| Compound | Symmetry | Method | Result |
|---|---|---|---|
| BaLaAu2Ga2 | P-3m1 | ML-r2SCAN | plasma energy ħω_p 3.59 eV |
| Ti8As3NS3 | R-3m | ML-r2SCAN | plasma energy ħω_p 2.46 eV |
| KTiCo | P4/nmm | ML-r2SCAN | plasma energy ħω_p 2.38 eV |
| AsIrSn | Pnma | ML-r2SCAN | plasma energy ħω_p 3.22 eV |
| Ca2Ni3Bi4Pd | P4/mmm | ML-r2SCAN | plasma energy ħω_p 3.83 eV |
| La2Ti5Si4Sn6Pt4 | I4mm | ML-r2SCAN | plasma energy ħω_p 2.38 eV |
| Fe4Co4Ge3Ir4Ru3 | Pnma | ML-r2SCAN | plasma energy ħω_p 2.75 eV |
| HfY3N | Pm-3m | ML-r2SCAN | plasma energy ħω_p 2.75 eV |
| BaNiPd3 | C2/m | ML-r2SCAN | plasma energy ħω_p 2.39 eV |
| HfTa3C3 | I4_132 | ML-r2SCAN | plasma energy ħω_p 2.76 eV |
| ScNi6Si6 | P6/mmm | ML-r2SCAN | plasma energy ħω_p 3.40 eV |
| CaPd6P4 | P-6m2 | ML-r2SCAN | plasma energy ħω_p 3.54 eV |
| Nb2BeThN | R3m | ML-r2SCAN | unscreened plasma frequency ω_p from the r²SCAN functional 2.57 eV |
| NdNi2Al5 | Immm | ML-r²SCAN, from the Fermi surface | mean plasma frequency 4.96 eV |
| Sc4RhCu2Pd | R-3m | ML-r2SCAN | plasma energy ħω_p 4.78 eV |
| TiFeAgGa | F-43m | ML-r2SCAN | plasma energy ħω_p 3.44 eV |
| Ta3NiC | Cmcm | ML-r2SCAN | unscreened plasma frequency ω_p from the r²SCAN functional 3.34 eV |
| Ba2Rh2Zn | R-3m | ML-r²SCAN+rVV10 | plasma energy ħω_p 2.61 eV |
| Sr4AlZn12GaPd2 | C2/m | ML-r2SCAN | plasma energy ħω_p 3.52 eV |
| Nb3Rh4Cu | Pmma | ML-r2SCAN | plasma energy ħω_p 3.36 eV |
| MnFeNiSn | Cmc2_1 | ML-r2SCAN | plasma energy ħω_p 3.86 eV |
| YSc3Pt2 | Pmc2_1 | ML-r2SCAN | plasma energy ħω_p 2.02 eV |
| Hf12Sn3B3Rh2C2 | P-3m1 | ML-r2SCAN | plasma energy ħω_p 2.59 eV |
| AuZn6Ga2 | Immm | ML-r2SCAN | plasma energy ħω_p 6.80 eV |